Machine-learning estimates, not calculations

Formula  Symmetry  Case  Method  Remark  Result
4H-SiC  P63mc  Si on C's site next to interstitial vanadium (V, which isn't a vacancy)  ML-estimated HSE06  shallow levels aren't counted  (2+/1+) defect level below the bottom of the conduction band 1.56 eV
baddeleyite-type HfO2  -  potassium substituting for hafnium next to niobium on the hafnium site  ML-predicted HSE06  shallow levels aren't counted  E_C − ε(+2/+1) 4.98 eV
silicon  -  N occupying one Si site as a nearest neighbour of one Si atom in an interstitial position  surrogate HSE06  shallow levels aren't counted  charge transition level (+1/-1) below the conduction band minimum 0.48 eV
diamond-cubic Ge  -  complex of nitrogen substituting for germanium and platinum on the germanium site  ML-HSE06  shallow levels aren't counted  distance of the +1/0 level below the conduction band 0.59 eV
zinc-blende CdTe  -  Si atom occupying a Cd site beside a Ge_Cd substitution  ML-predicted HSE06  shallow levels aren't counted  transition level below conduction band (+2/0) 0.18 eV
monoclinic ZrO2  -  B on Zr's site next to Ta on Zr's site  ML-estimated HSE06  shallow levels aren't counted  depth of the +1/0 level below the CBM 4.39 eV
rutile SnO2  -  Ge_Sn-N_O pair  estimated HSE06  shallow levels aren't counted  charge transition level (+3/+2) below the conduction band minimum 1.87 eV
diamond  -  1NN complex of a single Ge atom replacing C with substitutional Ru on the C site  estimated HSE06  shallow levels aren't counted  ε(0/-1) measured down from the conduction band edge 0.93 eV
zinc-blende SiGe  -  Br_Ge-Sb_Si complex, an ordered alloy  surrogate HSE06  shallow levels aren't counted  CBM-referenced depth of ε(+1/0) 0.39 eV
2H-MoS2  P63/mmc  complex of Fe in place of one Mo atom and a H_i interstitial  ML-estimated HSE06  shallow levels aren't counted  E_C − ε(0/-1) 0.22 eV
alpha-Al2O3  -  Be on Al's site next to interstitial Al  ML-predicted HSE06  shallow levels aren't counted  transition level below conduction band (+2/0) 1.58 eV
rutile GeO2  -  complex of the O vacancy and an extra, interstitial Cr atom  ML-predicted HSE06  shallow levels aren't counted  E_C − ε(+1/0) 0.39 eV